# Learned estimates of DFT results for known or invented materials (not calculations)

Rb₃LaBi₂O₆ in P3̄m1; ML-r2SCAN+rVV10; splitting between the lowest and second-lowest conduction bands: 0.55 eV
Ca6P3N in R-3; ML-r2SCAN+rVV10; splitting between the lowest and second-lowest conduction bands: 0.58 eV